# Predictions of a model fitted to DFT (not calculations)

When a Bi(0001) coating on LaOCl(001) is calculated with ML-r2SCAN+rVV10 with HSE06 band edges, the electron Schottky barrier is 1.8 eV.